Estimated by a model fitted to DFT

At the surrogate HSE06 level, Al_int carrying total charge +1 in HfO2 (monoclinic) shows a migration barrier of 2.58 eV. According to surrogate r2SCAN, the +2 state of Co atom at an interstitial site in diamond has a migration energy of 1.06 eV. According to ML-estimated r2SCAN, Hf on the Al site paired with a Al vacancy [-2] in AlN (wurtzite) has a long-range migration barrier of 2.7 eV. At the estimated r2SCAN level, the Hf_B-V_B pair with charge +1 in BAs (zinc-blende) shows an energy barrier for diffusion (excluding formation) of 4.05 eV. According to estimated r2SCAN, vacancy-mediated Bi diffusion in SiC in P63mc (4H, on Si's site, paired with a vacancy of Si, charge 0) has a migration barrier of 4.96 eV. According to ML-DFT-HSE06, vanadium migration by the interstitial mechanism in InP in F-43m (zinc-blende, charge +3) has a migration barrier of 1.46 eV. At the estimated r2SCAN level, Pt interstitial in charge state 0 in ZrO2 in P42/nmc (tetragonal) shows a rate-limiting migration barrier of 1.52 eV. According to ML-predicted r2SCAN, Fe on interstitial sites, q = +3 in GaN in P63mc (wurtzite) has a diffusion barrier of 1.47 eV. According to surrogate r2SCAN, interstitially diffusing C in charge state +2 in rutile SnO2 has a migration energy of 1.3 eV. At the surrogate r2SCAN level, mobile interstitial Mn, q = +3 in TiO2 in P42/mnm (rutile) shows a migration barrier of 1.13 eV. According to ML-r2SCAN, the Be_W-V_W pair in W (bcc) has a hopping barrier for long-range diffusion of 1.79 eV. According to surrogate r2SCAN, vacancy-mediated Sr diffusion in TiN in Fm-3m (rock-salt, on N's site, paired with a vacancy of N) has a long-range migration barrier of 3.53 eV. According to ML-estimated HSE06, interstitially diffusing Cr, q = 0 in fluorite CaF2 has a rate-limiting migration barrier of 1.31 eV. According to estimated r2SCAN, Cr interstitial with charge +2 in BN (zinc-blende) has a migration barrier of 2.47 eV. According to ML-estimated HSE06, the -2 state of the S interstitial in ZnTe (zinc-blende) has a diffusion barrier of 1.21 eV. At the ML-r2SCAN level, the interstitial Nb atom carrying total charge +5 in WS2 (bulk 2H) shows an activation energy for migration of 1.65 eV. According to ML-estimated HSE06, Sb interstitial with charge +5 in SnO in P4/nmm (tetragonal) has a long-range migration barrier of 1.59 eV. At the estimated r2SCAN level, vacancy-assisted Li on Al sites (with V_Al) with charge -5 in α-Al2O3 shows a kinetic barrier to long-range diffusion of 2.24 eV. According to surrogate HSE06, interstitial carbon diffusion in HfSiO4 in I41/amd (zircon-type, charge 0) has a migration barrier of 1.71 eV. At the surrogate HSE06 level, diffusing B interstitials in the +1 charge state in SiO2 (α-quartz) shows a long-range migration barrier of 1.68 eV. At the surrogate HSE06 level, the +3 state of Sb_i in β-Si3N4 shows a rate-limiting migration barrier of 0.36 eV. According to ML-estimated r2SCAN, mobile interstitial Mn in charge state +2 in germanium has a rate-limiting migration barrier of 0.5 eV. At the ML-r2SCAN level, vacancy-assisted Al on N sites (with V_N) in TaN in P-6m2 (WC-type) shows a migration barrier of 5.23 eV. At the surrogate r2SCAN level, the -2 state of interstitial Sn atoms in AlAs in F-43m (zinc-blende) shows a migration enthalpy of 1.19 eV.